Properties predicted by machine learning for real and hypothetical materials (not calculations):

Formula & Space group & Method & ε2 at 3 eV excluding the intraband (Drude) term \\
\hline
Lu4 Mg3 & I4/mmm & ML-r2SCAN meta-GGA & 9.9 \\
La1 Mn1 Sn1 Zn1 & C2/m & ML-r2SCAN meta-GGA & 13.8 \\
Ca2 Cu3 Ga4 Ni1 & P4̄m2 & ML-r2SCAN meta-GGA & 5.47 \\
Bi2 Gd3 Ir3 S5 & Pbam & ML-r2SCAN meta-GGA & 11.7 \\